Estimates from a network trained on simulations (not simulated directly)

Hf3GeO8 (P-43m, No. 215), Nb incorporated on the Hf sublattice (NbHf) by ML-r2SCAN with HSE06 band edges (remark: further charges may be stable) -> (0/-) level relative to the valence band maximum 4.83 eV
Ag3NbS4 (P-43m, No. 215), vacancy on the Ag sublattice (VAg) by ML-r2SCAN+rVV10 with HSE06 band edges (remark: further charges may be stable) -> (0/-) level relative to the valence band maximum 0.29 eV
Cs6K3AlSb4 (P63/mmc, No. 194), Mg incorporated on the Al sublattice (MgAl) by ML-r2SCAN+rVV10 with HSE06 band edges (remark: further charges may be stable) -> (0/-) level relative to the valence band maximum 0.60 eV
Mg2GaSbH4 (Pmn21), H vacancy by ML-HSE06 (remark: further charges may be stable) -> (0/-) level relative to the valence band maximum 1.66 eV
scandium(III) selenide (Fddd, No. 70), Co incorporated on the Sc sublattice (CoSc) by ML-HSE06 (remark: further charges may be stable) -> (0/-) level relative to the valence band maximum 0.21 eV
SrAgSbS3 (P21/m, No. 11), vacancy on the Ag sublattice (VAg) by ML-HSE06 (remark: further charges may be stable) -> (0/-) level relative to the valence band maximum 0.02 eV
Na2Y6O11 (R32), Ni on O's site by ML-DD-RSH-CAM (remark: further charges may be stable) -> (0/-) level relative to the valence band maximum 5.02 eV
SnGeO4 (Cmmm, No. 65), Pt incorporated on the Sn sublattice (PtSn) by ML-r2SCAN with HSE06 band edges (remark: further charges may be stable) -> (0/-) level relative to the valence band maximum 3.22 eV
CaSn(NdO3)2 (R-3, No. 148), Cu incorporated on the Ca sublattice (CuCa) by ML-r2SCAN with HSE06 band edges (remark: further charges may be stable; 4f levels left out) -> (0/-) level relative to the valence band maximum 3.35 eV
K2LiAlP2 (Ibam, No. 72), vacancy on the Al sublattice (VAl) by ML-HSE06 (remark: further charges may be stable) -> (0/-) level relative to the valence band maximum 1.09 eV
Mg4BeSe5 (I-4m2, No. 119), native Se interstitial (Se_i) by ML-HSE06 (remark: further charges may be stable) -> (0/-) level relative to the valence band maximum 2.64 eV
Ba3Al4O9 (P-1, No. 2), K incorporated on the Ba sublattice (KBa) by ML-HSE06 (remark: further charges may be stable) -> (0/-) level relative to the valence band maximum 0.87 eV
Ca6HfO8 (Fm-3m), Zn on Hf's site by ML-r2SCAN with HSE06 band edges (remark: further charges may be stable) -> (0/-) level relative to the valence band maximum 1.68 eV
Mg3TeSe2 (Cc, No. 9), Li incorporated on the Mg sublattice (LiMg) by ML-r2SCAN+rVV10 with HSE06 band edges (remark: further charges may be stable) -> (0/-) level relative to the valence band maximum 1.05 eV
Mg2TeSe (Cm, No. 8), Fe incorporated on the Mg sublattice (FeMg) by ML-HSE06 (remark: further charges may be stable) -> (0/-) level relative to the valence band maximum 2.63 eV
Bi4Ge3O12 (I-43d), Mg on O's site by ML-r2SCAN with HSE06 band edges (remark: further charges may be stable) -> (0/-) level relative to the valence band maximum 3.40 eV